According to ML-r²SCAN, Ba3Mn on a ZrO2 substrate (remark: a learned potential made the glass) has a work of adhesion W_ad for rigid separation of 2.94 J m-2.
According to ML-r²SCAN, crystalline Zr3NbN4 on a HfSiO4 substrate (remark: a learned potential made the glass) has a work of adhesion W_ad for rigid separation of 1.37 J m-2.
According to ML-r²SCAN, largely disordered HfPb on a HfO2 substrate (remark: a learned potential made the glass) has a work of adhesion W_ad for rigid separation of 2.13 J m-2.
According to ML-r²SCAN, crystalline Tc3TiC4 on a ZrO2 substrate, with 2 O/nm² at the interface (remark: a learned potential made the glass) has a work of adhesion W_ad for rigid separation of 3.32 J m-2.
According to ML-r²SCAN, crystalline NbAlN2 on a HfO2 substrate (remark: a learned potential made the glass) has a work of adhesion W_ad for rigid separation of 2.95 J m-2.
According to ML-r²SCAN, largely disordered Ca3Mo on a HfO2 substrate, with 7 O/nm² at the interface (remark: a learned potential made the glass) has a work of adhesion W_ad for rigid separation of 3.12 J m-2.
According to ML-r²SCAN, crystalline MoScN2 on a ZrO2 substrate (remark: a learned potential made the glass) has a work of adhesion W_ad for rigid separation of 2.20 J m-2.
According to ML-r²SCAN, Ca3Zn on an Al2O3 substrate, with 4.5 O/nm² at the interface (remark: a learned potential made the glass) has a work of adhesion W_ad for rigid separation of 2.61 J m-2.